Predictions of a model fitted to DFT for possibly hypothetical materials

Li in Al at 550 K by ML-r²SCAN -> GB segregation free energy -0.22 eV